Within ML-DFT (r2SCAN), LaPd2Zn2 (No. 69) is found to have a ratio of bulk modulus to shear modulus of 5.2.
Within ML-DFT (r2SCAN), MgZr4Ti2B4Pt2 (No. 127) is found to have an average interband ε₂ between 800 and 2500 nm of 37.